Crystal; Symmetry; Functional; Result
Ca2AlTaO6; C2/m, No. 12; ML-HSE; ε_inf 3.8
Na4CsAgAl2F12; R3; ML-r²SCAN; ε_inf 2.0
AlSbTe3; P2_1/m, No. 11; ML-r²SCAN; optical dielectric constant calculated with r2SCAN 11
Cd3YCr2O8; P1; ML-HSE; ε_inf 5.3
Ac4Sc2Ge3N10; C2/c, No. 15; ML-B3LYP; ε_inf 6.4
SrNa2GeF8; P2/m, No. 10; ML-r²SCAN; ε_inf 2.0
Pb2SiO4; C2/c, No. 15; ML-r²SCAN; optical dielectric constant calculated with r2SCAN 4.3
Rb3B6H12S4Br; P6_3mc, No. 186; ML-r²SCAN; ε_inf 2.8
CaTi4N6; Cmcm; ML-r²SCAN; optical dielectric constant calculated with r2SCAN 13
NiGaRhO4; Imma; ML-r²SCAN; optical dielectric constant calculated with r2SCAN 5.8
Ba3SrLi4Ca2Au2S12; P-1, No. 2; ML-r2SCAN and r2SCAN+rVV10; ε_inf 5.7
CdMn2WO6; P1, No. 1; ML-r2SCAN+U; ε_inf 5.1